Values estimated by a neural network for materials that may not exist (not calculations)

Mg3Cr2Al18 (space group Fd-3m), neutral Mg vacancy, Mg-rich; ML-r²SCAN; formation energy E_f: 0.62 eV